Sn2CoAlTi3La [#31] was studied in ML-r2SCAN, where its Drude plasma energy ħΩ_p equals 1.53 eV.
Within ML-r2SCAN, CaAlTaO5 (calcium aluminum tantalum oxide) [#14] is found to have an electron effective mass m* of 1.43 mₑ.